ScVW2O8 (P2/c), at 300 K by ML-r2SCAN+U -> heat-capacity-weighted anharmonic linewidth-to-frequency ratio in percent 1.56
Li5Fe2Ni3P9O30 (P21), at 300 K by ML-r2SCAN+U -> heat-capacity-weighted anharmonic linewidth-to-frequency ratio in percent 2.58
NaBa4SiS4 (I-4), at 300 K by ML-r2SCAN -> heat-capacity-weighted anharmonic linewidth-to-frequency ratio in percent 2.98
trigonal Sr7Zr5Ge12N4O35 (P-3), at 300 K by ML-r2SCAN -> heat-capacity-weighted anharmonic linewidth-to-frequency ratio in percent 3.86